Surrogate-model predictions

HfO2 (hafnium oxide) (Pca2_1), Lu–Sc defect pair (Lu_Hf–Sc_Hf) by ML-predicted HSE => pairing energy for Lu_Hf^{-} + Sc_Hf^{-} ⇌ (Lu_Hf–Sc_Hf)^{2-} (energy cost of separating the pair) -0.15 eV